Estimates from a network trained on simulations for known or invented materials:

Task: estimate the ML-r2SCAN result for Dy2Ru2B (Cmme).
Answer: bulk elastic modulus 126 GPa

Task: estimate the ML-r2SCAN result for orthorhombic Ca2MgReN4 (Pmn2_1) (temperature: 300).
Answer: κ_L (avg., isotopically pure, 300 K, r2SCAN-BTE) 7.0 W m-1 K-1

Task: estimate the ML-r2SCAN result for monoclinic MgScGa2O4 (P2/m).
Answer: Drude plasma frequency 4.04 eV

Task: estimate the ML-PBEsol + spin-orbit coupling result for monoclinic Y4CoSb (P2_1/m).
Answer: intrinsic resistivity at 300 K 175 μΩ cm

Task: estimate the ML-HSE06 + spin-orbit coupling result for an InAlP (6.25% In)/GaPSb (75% Sb) heterostructure on GaAs(001) (remark: this method failed a lab check).
Answer: hole barrier from In0.0625Al0.9375P into GaP0.25Sb0.75 -1.70 eV

Task: estimate the ML-HSE06 result for monoclinic LiMoO2(VO4) (P2_1/c).
Answer: electronic contribution to the dielectric constant 4.19

Q: What does ML-r2SCAN give for cubic Na4Co7MnSn4 (P-43m)?
A: The G is 33.2 GPa.

Task: estimate the ML-r2SCAN+rVV10 result for LiPd2ScTe2 (I-4m2).
Answer: electron effective mass 0.84 m0

Q: What does ML-r2SCAN with HSE06 band edges give for a ZrIr2/c-BN(110) Schottky contact (remark: this method failed a lab check)?
A: The barrier height Φ_Bn is 2.91 eV.

Q: What does ML-r2SCAN+U give for the zinc–iron anti-site defect pair in monoclinic ZnFeF5 (P2_1/c) (charge: 0)?
A: The ΔE for site exchange of a nearby atom pair is 0.75 eV.

Q: What does ML-r2SCAN give for cubic LaRh4Au (F-43m)?
A: The G is 58 GPa.

Q: What does ML-r2SCAN+U give for triclinic Cu23PdO24 (P-1)?
A: The predicted band gap is 0.90 eV.

Task: estimate the ML-r2SCAN+rVV10 result for glassy Ti0.72B0.28O1.86 (remark: a learned potential made the glass).
Answer: Young's modulus 100 GPa

Task: estimate the ML-r2SCAN result for a crystalline NbN/a-HfSiO4 gate stack (remark: a learned potential made the glass; this method failed a lab check).
Answer: eWF 3.91 eV

Task: estimate the ML-TASK result for trigonal GeAs2Te2 (P3m1).
Answer: predicted band gap 0.00 eV

Q: What does ML-r2SCAN+rVV10 with HSE06 band edges give for Pa-3 PdAs2(100) on P42/mnm GeO2(100) (remark: this method failed a lab check)?
A: The barrier height Φ_Bn is 0.15 eV.